Cs<sub>2</sub>TeSe<sub>2</sub> (Cmc2<sub>1</sub>) was studied in ML-HSE06, where its optical permittivity ε<sub>opt</sub> equals 5.54.

K<sub>4</sub>SrU<sub>5</sub>Se<sub>2</sub>O<sub>24</sub> (I-43m) was studied in ML-r2SCAN, where its optical permittivity ε<sub>opt</sub> equals 3.75.

Within ML-r2SCAN, LaZrO<sub>2</sub>N (Pna2<sub>1</sub>) is found to have an ion-clamped dielectric constant (r²SCAN) of 6.00.

Na<sub>2</sub>ZrS<sub>3</sub> (C2/m) was studied in ML-HSE06, on the structure from r2SCAN, where its electronic contribution to the relative permittivity at the HSE06 level equals 5.22.

Within ML-HSE06, CaMoF<sub>6</sub> (C2/m) is found to have an optical permittivity ε<sub>opt</sub> of 2.03.

LaSbTeO6 (P312) was studied in ML-HSE06, where its optical permittivity ε<sub>opt</sub> equals 4.00.

Within ML-r2SCAN and r2SCAN+rVV10, Rb<sub>3</sub>NaGd<sub>4</sub>Si<sub>4</sub>S<sub>16</sub> (P3m1) is found to have an optical permittivity ε<sub>opt</sub> of 4.45.

Within ML-r2SCAN, BaTa<sub>2</sub>Sn<sub>3</sub>S<sub>3</sub>O<sub>19</sub> (Pbam) is found to have an optical permittivity ε<sub>opt</sub> of 3.48.